orthorhombic ZrTiRh2 [Cmcm] | ML-r²SCAN | shear modulus μ: 55 GPa
a-Cu–As–P (54 at.% Cu, 32 at.% As and 14 at.% P) | ML-r2SCAN with HSE06's shift (remark: a learned potential made the glass; this method failed a lab check) | predicted Tauc gap: 1.6 eV
monoclinic Na3ZnF6 [P21/c] | ML-r2SCAN+rVV10 | bulk modulus B0: 54 GPa
a-Si–Se–S (27 at.% Si, 14 at.% Se and 59 at.% S) | ML-r2SCAN+rVV10 (remark: a learned potential made the glass) | mass density: 2.2 g/cc
Os3CoB4 [P-6m2], (10-10) surface | ML-r²SCAN | surface energy σ: 2.8 J m⁻²
triclinic ZnB20N20 [P-1] | ML-r2SCAN+D4 | predicted bandgap: 0.7 eV
CuZn(110) on GeO2(0001) (quartz structure) | ML-r2SCAN+rVV10 with HSE06 band edges | Ec − EF at the interface: 0.5 eV
a-SiBON (25.3 at.% Si, 13.6 at.% B, 40.9 at.% O and 20.1 at.% N) | ML-r²SCAN (remark: a learned potential made the glass) | static relative permittivity: 4.7
monolayer MoSSe (S side down) in contact with Td-MoTe2 | ML-r2SCAN+rVV10 with HSE06 band edges (remark: this method failed a lab check) | Ec − EF at the interface: 0.4 eV
monoclinic K14Fe4O13 [P21/c] | ML-r2SCAN+U and HSE06 | total (electronic + ionic) dielectric constant: 9
amorphous SiO2/HfO2 interface modified by an oxide layer of 50 at.% Ga and 50 at.% La on a cation basis | ML-r²SCAN (remark: a learned potential made the glass; this method failed a lab check; the HfO2 is largely crystalline) | change in threshold voltage: -0.36 V
rhombohedral RuSb6O12 [R-3] | ML-r²SCAN | predicted bandgap: 0.5 eV
rhombohedral CdCl2 (0001) contacted by trigonal SiTe2 (0001) | ML-r2SCAN+rVV10 with HSE06 band edges (remark: this method failed a lab check) | Ec − EF at the interface: 1.1 eV
amorphous tin zinc aluminum tellurium oxide (Zn/(Sn+Zn+Al+Te) = 0.24, Al/(Sn+Zn+Al+Te) = 0.17, Te/(Sn+Zn+Al+Te) = 0.17) | ML-r2SCAN+rVV10 (remark: a learned potential made the glass) | formation energy per atom: -1.9 eV/atom
amorphous tantalum zirconium niobium oxide (Zr/(Ta+Zr+Nb) = 0.35, Nb/(Ta+Zr+Nb) = 0.17) | ML-r2SCAN+rVV10 (remark: a learned potential made the glass) | mass density: 6.4 g/cc
orthorhombic SmIrGa2(111) [Cmcm] | an ML model of the study of adsorption in HSE06 (starting from r2SCAN+rVV10's structures) | HSE06 ΔE_ads(O): -1.0 eV